Estimates for ideal, clean interfaces

Mo3Al2C(100) [P4_132] on a HfH2(112) [I4/mmm] substrate by ML-predicted r2SCAN+rVV10 → work of separation 3.3 J/m^2
TmAu(111) [Pm-3m] on a NbPd3(101) [I4/mmm] substrate by ML-predicted r2SCAN+rVV10 → work of separation 3.6 J/m^2
ZrGe2(010) [Cmcm] on an YMg(110) [Pm-3m] substrate by ML-predicted r2SCAN+rVV10 → work of separation 2.9 J/m^2
SiO2(101) [I-42d] on a Ba3P2O8(0001) [R-3m] substrate by ML-predicted r2SCAN+rVV10 → work of separation 0.6 J/m^2
GaSb(110) [F-43m] on a Sc2Se3(001) [Fddd] substrate by ML-predicted r2SCAN+rVV10 → work of separation 0.4 J/m^2
PtSi(100) [Pnma] on a Pr2O2Te(101) [I4/mmm] substrate by ML-predicted r2SCAN+rVV10 (remark: this method failed a lab check: work of separation) → work of separation 1.4 J/m^2
ThN(111) [Fm-3m] on a W2C(101) [Pbcn] substrate by ML-predicted r2SCAN+rVV10 → work of separation 3.9 J/m^2
Pmn21 AgCu2PS4(010) on Pnma CaH2(011) by ML-predicted r2SCAN+rVV10 → work of separation 1 J/m^2
BaCu2O2(001) [I4_1/amd] on a NdOCl(001) [P4/nmm] substrate by ML-predicted r2SCAN+rVV10 → work of separation 0.6 J/m^2
R-3c CaCO3(0001) on R-3c GaF3(0001) by ML-predicted r2SCAN+rVV10 → work of separation 1.1 J/m^2
Pm-3m FeNi3(100) on I4/mmm TiAl3(001) by ML-predicted r2SCAN+rVV10 → work of separation 4.9 J/m^2
NiAl(111) [Pm-3m] on a SiS2(100) [Ibam] substrate by ML-predicted r2SCAN+rVV10 (remark: this method failed a lab check: work of separation) → work of separation 0.6 J/m^2
Pd(100) [Fm-3m] on a MnTe(10-10) [P6_3/mmc] substrate by ML-predicted r2SCAN+rVV10 (remark: this method failed a lab check: work of separation) → work of separation 2.1 J/m^2
Co2Al9(001) [P2_1/c] on an InGaAs2(100) [P-4m2] [zincblende (110)] substrate by ML-predicted r2SCAN+rVV10 (remark: this method failed a lab check: work of separation) → work of separation 1.5 J/m^2
CuAu(110) [P4/mmm] on a ThNiSn(110) [F-43m] substrate by ML-predicted r2SCAN+rVV10 (remark: this method failed a lab check: work of separation) → work of separation 2.6 J/m^2
ZnCO3(10-14) [R-3c] on a CaO2(001) [I4/mmm] substrate by ML-predicted r2SCAN+rVV10 → work of separation 0.4 J/m^2
PrAlO3(11-20) [R-3c] on a K2Pt(110) [Fm-3m] substrate by ML-predicted r2SCAN+rVV10 → work of separation 1.1 J/m^2
YB2(11-20) [P6/mmm] on a CuGaO2(01-12) [R-3m] substrate by ML-predicted r2SCAN+rVV10 (remark: this method failed a lab check: work of separation) → work of separation 1.4 J/m^2
Ti5Si3(10-10) [P6_3/mcm] on a CsS(101) [Immm] substrate by ML-predicted r2SCAN+rVV10 (remark: this method failed a lab check: work of separation) → work of separation 2.2 J/m^2
I4/mmm KAgO(110) on Pbcn Rh2O3(100) by ML-predicted r2SCAN+rVV10 → work of separation 1.1 J/m^2
Ibam SiSe2(100) on P63/mmc AgCoO2(0001) by ML-predicted r2SCAN+rVV10 → work of separation 0.6 J/m^2
VB(111) with a Cu(111) overlayer by ML-predicted r2SCAN+rVV10 (remark: this method has passed no lab check, and failed one on pairs that react) → work of separation 3.7 J/m^2
YVO4(100) with a Cd(0001) overlayer by ML-predicted r2SCAN+rVV10 (remark: this method failed a lab check: a work of adhesion's change between two substrates) → work of separation 0.4 J/m^2
YF3(010) with a Zr(0001) overlayer by ML-predicted r2SCAN+rVV10 (remark: this method failed a lab check: a work of adhesion's change between two substrates) → work of separation 0.8 J/m^2
YSi2(001) [I4_1/amd] on a Co2MnGe(110) [Fm-3m] substrate by ML-predicted r2SCAN+rVV10 → work of separation 3.3 J/m^2
GaAs(110) [F-43m] on an AlN(11-20) [P6_3mc] substrate by ML-predicted r2SCAN+rVV10 → work of separation 1 J/m^2
Hf(0001) [P6_3/mmc] on a HgF2(100) [Fm-3m] substrate by ML-predicted r2SCAN+rVV10 (remark: this method failed a lab check: work of separation) → work of separation 5.9 J/m^2
YZn(110) [Pm-3m] on an YMg(100) [Pm-3m] substrate by ML-predicted r2SCAN+rVV10 → work of separation 2 J/m^2
NbIr3(110) [Pm-3m] on an AlInN2(110) [Pmc2_1] [wurtzite (10-10)] substrate by ML-predicted r2SCAN+rVV10 (remark: this method failed a lab check: work of separation) → work of separation 3.4 J/m^2
YF3(010) [Pnma] on an As2Se3(010) [P2_1/c] substrate by ML-predicted r2SCAN+rVV10 → work of separation 0.3 J/m^2
Na2O(110) with a Rh(111) overlayer by ML-predicted r2SCAN+rVV10 (remark: this method failed a lab check: a work of adhesion's change between two substrates) → work of separation 1.4 J/m^2
Fm-3m Ir(111) on Imm2 Cu2SnTe3(101) by ML-predicted r2SCAN+rVV10 → work of separation 2.5 J/m^2